Values estimated by a neural network for materials that may not exist (not first-principles results)

- TlCu<sub>3</sub>S<sub>2</sub> (space group Pbcn), (010) surface plane: ML-r²SCAN ionization potential 4.12 eV
- Y<sub>9</sub>VCr<sub>2</sub>Sn<sub>3</sub>O<sub>24</sub> (space group Cm): ML-r2SCAN+U hole mass 19.2 m_e
- Pa2N3F (space group P42/mcm): ML-r²SCAN electron effective mass 3.0 m_e
- TaV<sub>2</sub>Si<sub>6</sub> (space group C222): ML-r²SCAN plasma frequency 2.94 eV
- Hf<sub>2</sub>Zn<sub>2</sub>Bi (space group P-3m1): ML-r²SCAN plasma frequency 3.93 eV
- InZr<sub>3</sub>N<sub>2</sub> (space group P6<sub>3</sub>/mmc): ML-r²SCAN resistivity at 300 K 83 μΩ cm
- strontium fluorotitanate (SrTiF<sub>6</sub>) (space group R-3m): ML-r²SCAN (remark: without LO-TO splitting) highest zone-center phonon 647 cm-1
- YNbO4 (space group C2/c), interstitial Nb: ML-DD-RSH-CAM (remark: further charges may be stable) transition level above valence band (0/-1) 5.04 eV
- Ti<sub>4</sub>Cr<sub>2</sub>C<sub>3</sub>As<sub>3</sub> (space group C2/c): ML-r²SCAN plasma frequency 1.79 eV
- AgCu2NbSe4 (space group P-42m), at 300 K: ML-r2SCAN+rVV10 isotopically pure lattice thermal conductivity 4.0 W/(m K)
- Ca6Mg4AlPdPt2 (space group I422): ML-r²SCAN shear modulus 20.4 GPa
- amorphous Si68Sr27Al5 oxynitride with 10% N: ML-r2SCAN+rVV10 (remark: a learned potential made the glass) Young's modulus 73 GPa
- SiBr2Cl (space group C2/m), (20-1) surface: ML-r²SCAN adsorption energy of S by r2SCAN 1.15 eV
- Mg<sub>2</sub>Tl<sub>2</sub>Se<sub>3</sub>Te (space group P4<sub>2</sub>/ncm), hydrogen interstitial: ML-r2SCAN with HSE06 band edges (remark: further charges may be stable) transition level above valence band (+1/0) 0.65 eV
- melt-quenched amorphous ZnO-MgO-Ga<sub>2</sub>O<sub>3</sub> (molar ratio 76.3:20.6:3.1): ML-r2SCAN+rVV10 (remark: a learned potential made the glass) density 4.97 g/cm³
- DyFe3B2 (space group P63/mmc, hexagonal): ML-r²SCAN (remark: 4f levels left out) estimated band gap 0.00 eV
- Cu<sub>4</sub>GeO<sub>4</sub> (space group P4/mmm), (201) surface plane: ML-r²SCAN work function 5.19 eV
- Pd(111)/monolayer PtSe<sub>2</sub> contact: ML-r2SCAN+rVV10 unrelaxed work of separation 1.69 J/m²
- PtIn<sub>2</sub>(111)/ScNiSb(110) junction: ML-r2SCAN+rVV10 (remark: this method failed a lab check) work of separation 1.71 J/m²
- TiCuO2 (space group P21/c): ML-r2SCAN+U+rVV10 estimated band gap 0.05 eV
- GdSb(100)/cubic TaN(100) junction: ML-r2SCAN+rVV10 (remark: this method failed a lab check) work of separation 1.28 J/m²
- MgAl<sub>2</sub>GeSbN<sub>5</sub> (space group Pc): ML-r²SCAN electronic permittivity by r2SCAN 5.31
- melt-quenched amorphous Te<sub>59</sub>Ge<sub>19</sub>Ga<sub>17</sub>Se<sub>5</sub>: ML-r2SCAN+D3 (remark: a learned potential made the glass) formation energy -0.10 eV/atom
- Ba<sub>3</sub>Al<sub>3</sub>Zn<sub>4</sub>Pd<sub>4</sub> (space group P-6m2), (0001) surface plane: ML-r²SCAN work function 1.85 eV